Surrogate-model predictions

crystal & method & remark & work of separation [J/m²] \\
\hline
TaSb$_{2}$(10-1) on top of Mo$_{2}$GaC(0001) & ML-estimated r²SCAN+rVV10 & - & 2.67 \\
Ag$_{3}$PS$_{4}$(010) on top of KO(110) & ML-estimated r²SCAN+rVV10 & - & 0.69 \\
TiSi$_{2}$(001) (Fddd) on top of Ta$_{2}$N(10-10) & ML-estimated r²SCAN+rVV10 & - & 3.78 \\
RuO$_{2}$(101) on top of ZrMo$_{2}$(110) & ML-estimated r²SCAN+rVV10 & - & 4.92 \\
CdF$_{2}$(111) on top of YOF(0001) & ML-estimated r²SCAN+rVV10 & - & 1.32 \\
LaTaO$_{4}$(001) on top of Sr$_{2}$B$_{2}$O$_{5}$(001) & ML-estimated r²SCAN+rVV10 & - & 1.73 \\
VTc(111) on top of Y$_{5}$Si$_{3}$(0001) & ML-estimated r²SCAN+rVV10 & - & 3.73 \\
Pd(111) on Li3PO4(010) (lithiophosphate structure) & ML-estimated r²SCAN+rVV10 & this method failed a lab check: a work of adhesion's change between two substrates & 0.75 \\